Estimates, from a fitted model

Columns: ML-estimated energy gap [electron-volts]; ML-estimated volume per atom [Å³ per atom]; ML-estimated ΔH_f [eV/atom]
Al<sub>3</sub>GeS<sub>7</sub> 3.3 22.1 -1.05
Cs3Gd(AsS4)2 2.4 31.0 -1.11
Rb<sub>0.12</sub>K<sub>0.88</sub>AsSe<sub>2</sub> 1.8 30.3 -0.67
Li1.9Na0.1SO4 8.0 11.65 -2.12
NiMnSe<sub>0.75</sub>O<sub>2.25</sub> 2.0 12.09 -1.40
YbFe2O5 1.8 11.60 -2.32
Ba<sub>2</sub>ZnCu<sub>2</sub>S<sub>2</sub>Te<sub>2</sub> 1.6 24.7 -1.19
SrLi2PbSe4 1.5 25.1 -1.17
thulium(III) telluride 1.1 32.7 -1.51
orthorhombic WSmBrO<sub>3</sub> (Pnma, #62) 1.6 17.14 -2.61
ZrPN₂.₇Ga₀.₃ 2.9 12.04 -1.12
FeEu<sub>2</sub>Ge<sub>2</sub>S<sub>6</sub>O 2.0 22.5 -1.39
LiTi0.6V0.4PO5 2.4 11.23 -2.75
SSiTe 2.3 29.0 -0.48
BaAuSeF 2.3 22.7 -2.14
Ca2NdNbO6 3.9 13.54 -3.37
ZnO<sub>0.99</sub>Se<sub>0.01</sub> 3.2 12.13 -1.81
Ho<sub>1.4</sub>Nd<sub>0.6</sub>HfS<sub>5</sub> 1.5 20.9 -2.14
orthorhombic CoRb<sub>2</sub>Se<sub>2</sub> (Ibam, #72) 2.1 31.6 -1.00
Li0.06Na0.94GaO2 4.7 12.99 -2.20
Ti<sub>0.4</sub>Ge<sub>0.6</sub>O<sub>2</sub> 3.4 10.97 -2.45
SmAl0.9Rh0.1O3 3.7 10.68 -3.58
Fe<sub>13</sub>O<sub>20</sub> 2.1 10.06 -1.70
In<sub>1.81</sub>Sn<sub>0.19</sub>O<sub>3</sub> 3.7 12.68 -1.89